ML-r2SCAN+rVV10 predicts that a neutral Br vacancy in KLiSbBr6 (P312) (Br-rich) has a defect formation energy of 0.69 eV.
ML-r2SCAN+D3 gives glassy S33Se67 (remark: a learned potential made the glass) a predicted energy gap excluding band tails of 1.87 eV.
ML-DFT-HSE06 predicts that Ca3Fe3TaC2O14 (P63) has a predicted energy gap of 3.71 eV.
ML-r2SCAN+rVV10 predicts that Ag(111) on C-ended MoC(0001) (tungsten carbide structure) (remark: this method failed a lab check) has an ideal work of separation of 2.71 J/m².
ML-DFT-r2SCAN gives Hf5Ca2Sr3Si5O25 (C2/m) an ε∞ of 3.30.
ML-r2SCAN with HSE06 band edges predicts that a film of calcium disilicide on zinc oxide (10-10) (remark: this method failed a lab check) has a φBn of -0.35 eV.
ML-DFT-r2SCAN gives Ga2Al2YBa (P-3m1) a bulk modulus B of 56 GPa.
ML-r2SCAN+rVV10 with HSE06 band edges predicts that gallium(010) in contact with rock salt-type strontium oxide (110) has a φBn of 1.26 eV.
ML-r2SCAN+rVV10 predicts that the neutral Tl vacancy (VTl) in TlRbF4 (P21/c) (Tl-rich) has a defect formation energy of 8.96 eV.
ML-DFT-r2SCAN gives InSb2 (I4122) (at 300 K) a κL (isotopically pure) of 2.03 W/(m K).
ML-DFT-r2SCAN gives AlSi32Ge32 (P-3m1) a formation enthalpy of 0.04 eV atom⁻¹.
ML-RPBE predicts that the (20-1) surface of La4CoCu2 (C2/m) has a RPBE-calculated hydrogen adsorption energy ΔE_H* of -0.63 eV.
ML-DFT-r2SCAN predicts that Mn2Re4La (Cmmm) has a shear elastic modulus of 66 GPa.
ML-DFT-r2SCAN gives InPd5Ge (P4/mmm) a bulk modulus B of 157 GPa.
ML-DFT-r2SCAN gives a film of platinum silicide on N-terminated diamond(100) an interfacial energy γ of 3.13 J/m².
ML-r2SCAN+rVV10 with HSE06 band edges gives Pbam Ru5Si3(010) on R-3m GeSb2Te4(0001) (remark: this method failed a lab check) a φBn of 0.05 eV.
ML-DFT-r2SCAN gives Pb2MoCe2Ba4O15 (P1) a hole effective mass mh* of 2.31 m0.
ML-DFT-r2SCAN gives the (102) surface of SrCaRhP (Amm2) a surface energy σ of 0.76 J/m².
ML-r2SCAN with HSE06 band edges gives a Zn dopant on an In site (ZnIn) in W2InCuO8 (C2/c) (remark: further charges may be stable) a (0/1-) thermodynamic transition level above the valence band edge of 0.23 eV.
ML-DFT-HSE06 predicts that a Ni dopant on a Cd site (NiCd) in SnCdP2 (I-42d) (remark: further charges may be stable) has a (1+/0) thermodynamic transition level above the valence band edge of 0.02 eV.
ML-DFT-r2SCAN predicts that the (011) surface of Zr6Se2O (Pnnm) has a surface energy σ of 1.45 J/m².
ML-r2SCAN+rVV10 gives Cu2P8Se3Br2 (Pbcm) a hole effective mass mh* of 2.00 m0.
ML-r2SCANh gives BiSc17Ir6O36 (P1) a formation enthalpy of -2.97 eV atom⁻¹.
ML-r2SCAN+U gives AsO2 (C2/m) an effective mass of electrons of 0.78 m0.
ML-DFT-r2SCAN gives Cs2TeIClF4 (P21/c) a bulk modulus B of 10.6 GPa.
ML-r2SCAN+U gives Mo4Tl8Rb3CsF24 (C2/m) an effective mass of electrons of 0.69 m0.
ML-r2SCAN+rVV10 predicts that Ag(001) on Pd2Si(11−21) (Fe2P structure) (remark: this method failed a lab check) has an ideal work of separation of 2.30 J/m².
ML-r2SCAN+U predicts that Ni3LuO4 (Pm-3n) has a bulk modulus B of 198 GPa.
ML-DFT-r2SCAN predicts that BiAg2Ge (P63/mmc) has a formation enthalpy of 0.20 eV atom⁻¹.
ML-r2SCAN on a learned potential's paths gives O vacancy migration in ZrLu4Sr3H8O7 (P-3m1) (ion charge: -2, path: the easiest) a migration energy ΔEm of 1.62 eV.
ML-r2SCAN+rVV10 with HSE06 band edges predicts that lead(001) in contact with matlockite-type bismuth oxychloride (001) has a φBn of -0.15 eV.
ML-HSEsol predicts that SnCdRb2O4 (I-4) has an ε∞ of 3.06.